(001)-oriented Cu3LiO6Zr2 surface (C2/m, monoclinic), from the bulk band edges by ML-r2SCAN → ionization energy 4.48 eV
Sr2CdTeO6 (Fm-3m), (110) surface, from the bulk band edges by ML-r2SCAN → ionization energy 6.53 eV